Surrogate-model predictions

Crystal	Space group	Case	Functional	Remark	Result
m-HfO2	-	(Be_Hf + Li_Hf) complex	ML-predicted DFT-HSE06	shallow levels aren't counted	transition level above valence band (-1/-2) 1.76 eV
2H-MoS2	P63/mmc	(V_S + Cu_i) complex	ML-estimated DFT-HSE06	-	binding energy (positive if they attract) (v_S(-1) + Cu_i(+1) → v_S–Cu_i(0)) 1.44 eV
beta-Si3N4	P63/m	Si-site Zr neighboring a vanadium interstitial defect	ML-predicted DFT-HSE06	shallow levels aren't counted	transition level above valence band (0/-1) 4.13 eV
monoclinic Ga2O3	-	(C_O + Sc_Ga) complex	ML-DFT-HSE06	shallow levels aren't counted	transition level above valence band (+4/+3) 2.07 eV
diamond-cubic Ge	Fd-3m	diffusion of Ge-site O via Ge vacancies, charge state -2	surrogate DFT-r2SCAN	-	migration barrier 1.68 eV
wurtzite GaN	P63mc	C on Ga's site next to interstitial Li	ML-DFT-HSE06	-	binding energy (positive if they attract) (C_Ga(+1) + Li_i(+1) + e⁻ → C_Ga–Li_i(+1)) 0.66 eV
diamond-cubic C	Fd-3m	diffusion of C-site Co via C vacancies, charge state 0	estimated DFT-r2SCAN	-	migration barrier 7.48 eV
alpha-Al2O3	R-3c	(K_i + N_i) complex	surrogate DFT-HSE06	-	binding energy (positive if they attract) (K_i(+1) + N_i(+2) → K_i–N_i(+3)) -0.45 eV
monoclinic ZrO2	P21/c	Ca on Zr's site next to P on O's site	ML-estimated DFT-HSE06	-	binding energy (positive if they attract) (Fermi level at the conduction band's bottom) -0.4 eV
bulk 2H-WSe2	P63/mmc	In_i diffusion, charge state +1	ML-DFT-r2SCAN	-	migration barrier 1.38 eV
zinc blende ZnS	-	(Sr_Zn + C_i) complex	ML-DFT-HSE06	shallow levels aren't counted	transition level above valence band (0/-1) 2.46 eV
HfZrO4	Pc	Li on Zr's site next to Y on Hf's site, an ordered alloy	estimated DFT-HSE06	-	binding energy (positive if they attract) (Li_Zr(-1) + Y_Hf(-1) → Li_Zr–Y_Hf(-2)) 0.32 eV
alpha-quartz GeO2	P3121	(C_O + Cl_i) complex	surrogate DFT-HSE06	-	binding energy (positive if they attract) (between neutral defects) 2.33 eV
wurtzite ZnO	P63mc	F on O's site next to interstitial Mn	ML-predicted DFT-HSE06	shallow levels aren't counted	transition level above valence band (+2/+1) 1.51 eV
α-CaF2	-	(Hf_Ca + F_i) complex	surrogate DFT-HSE06	-	binding energy (positive if they attract) (Hf_Ca(+1) + F_i(-1) → Hf_Ca–F_i(0)) 0.86 eV
zinc blende SiC	-	(H_Si + N_i) complex	estimated DFT-HSE06	shallow levels aren't counted	transition level below conduction band (+1/0) 1.27 eV